Neural-network predictions for real and hypothetical materials (not first-principles results).

We ran ML-r2SCAN on Ba$_2$RuPtGa$_6$ (R-3m, #166) and found that its imaginary part of the interband dielectric function at 0.75 eV is 37.8.
We ran ML-r2SCAN on the (100) surface of La2MnS4 (Cmc21) and found that its filled surface-state level above E$_v$ is 0.187 eV.